Surrogate-model predictions

When the Ba–vacancy pair moving on the N sublattice in tantalum nitride (space group P6̄m2) (WC-type) is calculated with surrogate r²SCAN, the migration barrier is 4.69 eV. When the Be–vacancy pair moving on the Hf sublattice in hafnium oxide (space group Pca2₁) (polar orthorhombic, -6 charge state) is calculated with surrogate r²SCAN, the migration barrier is 1.83 eV. We ran ML-r²SCAN on Cr migration by the interstitial mechanism in ZrO2 (space group P21/c) (monoclinic, charge +4) and found that its migration barrier is 2.22 eV. When Si migration by the interstitial mechanism in GaP (space group F-43m) (zinc-blende, charge 0) is calculated with ML-r²SCAN, the migration barrier is 0.8 eV. When C migration by the vacancy mechanism in La2O3 (space group P-3m1) (hexagonal, on O's site, paired with a vacancy of O, charge +2) is calculated with surrogate HSE06, the migration barrier is 1.08 eV. When P migration by the interstitial mechanism in MgO (space group Fm-3m) (rock-salt, charge +5) is calculated with surrogate r²SCAN, the migration barrier is 3.38 eV. We ran ML-predicted r²SCAN on Ti migration by the vacancy mechanism in GaSb (space group F-43m) (zinc-blende, on Ga's site, paired with a vacancy of Ga, charge 0) and found that its migration barrier is 1.68 eV. We ran estimated r²SCAN on the Fe–vacancy pair moving on the Ti sublattice in titanium dioxide (space group I4₁/amd) (anatase, neutral) and found that its migration barrier is 2.37 eV.